Estimates for ideal, clean interfaces

- rhombohedral Fe2O3(10-11)/orthorhombic NaAlF4(010) junction: ML-predicted r²SCAN+rVV10 work of interfacial separation 0.41 J/m2
- trigonal TiSe2(0001)/orthorhombic BaAg2(011) junction: ML-predicted r²SCAN+rVV10 work of interfacial separation 1.17 J/m2